Machine-learning estimates, not calculations

Q: What does surrogate DFT (r2SCAN) give for Ge migration by the interstitial mechanism in InP [F-43m] (zinc-blende, charge 0)?
A: The migration barrier is 0.85 eV.

Task: estimate the ML-predicted DFT (r2SCAN) result for silicon hopping between interstitial positions in Ge (germanium) (q=-2).
Answer: migration barrier 0.75 eV

Task: estimate the ML-estimated DFT (r2SCAN) result for nickel-vacancy-assisted migration of nickel-site silver in orthorhombic nickel monosilicide [Pnma].
Answer: migration barrier 2.44 eV

Task: estimate the surrogate hybrid DFT (HSE06) result for Mn migration by the vacancy mechanism in C [Fd-3m] (diamond-cubic, on C's site, paired with a vacancy of C, charge 0).
Answer: migration barrier 7.18 eV

Task: estimate the surrogate DFT (r2SCAN) result for hafnium hopping between interstitial positions in bixbyite yttrium oxide [Ia-3] (q=+2).
Answer: migration barrier 2.06 eV

Q: What does ML-hybrid DFT (HSE06) give for germanium hopping between interstitial positions in monoclinic zirconia [P2_1/c] (q=+2)?
A: The migration barrier is 2.92 eV.

Q: What does estimated hybrid DFT (HSE06) give for fluorine-vacancy-assisted migration of fluorine-site gallium in orthorhombic yttrium fluoride [Pnma] (q=+1)?
A: The migration barrier is 1.37 eV.

Q: What does ML-predicted DFT (r2SCAN) give for silicon-vacancy-assisted migration of silicon-site manganese in 3C-silicon carbide [F-43m] (q=+2)?
A: The migration barrier is 5.78 eV.